A fitted model's guesses for materials that may not exist (not first-principles results):

ML-r²SCAN+rVV10 run on monolayer α-In2Se3 (tetrahedral In down) on Rh(111) finished: unrelaxed interfacial cleavage energy = 1.24 J/m^2
ML-r²SCAN run on Pr4Mn2Ag5Se8 (Fddd) (remark: 4f levels left out) finished: estimated band gap = 0.39 eV
ML-r²SCAN run on non-crystalline Sn30Ge24Se24Te22 (remark: a learned potential made the glass) finished: dielectric constant κ (static) = 36.2
ML-HSE run on KCoS2 (P-3m1), (0001) face, from the bulk band edges finished: IP = 1.98 eV
ML-r²SCAN+rVV10 run on amorphous Si65Nb35 oxide (remark: a learned potential made the glass) finished: Young modulus = 59 GPa
ML-r²SCAN+rVV10 with HSE06 band edges run on RbTlTe (Pnma), Ba(Te) (remark: further charges may be stable) finished: (0/-) CTL above the VBM = 1.35 eV
ML-r²SCAN run on Cu alloyed with Sb (T = 850 K) finished: grain boundary segregation free energy = -0.71 eV
ML-evGW0 run on K2NiTe2 (C2/m) finished: estimated band gap = 1.43 eV
ML-r²SCAN run on Sc4Ru3Pd (P4/mmm) finished: bulk modulus B0 = 145 GPa
ML-r²SCAN run on BaMg2Sb2 (P-3m1), (01-12) face finished: surface energy per unit area = 0.52 J/m^2
ML-r²SCAN run on Ba3Sc14Pt3 (P63mc) finished: formation enthalpy = -0.35 eV/atom
ML-r²SCAN run on NdAg3As (Cmme), (1 1 0) face finished: surface energy per unit area = 0.91 J/m^2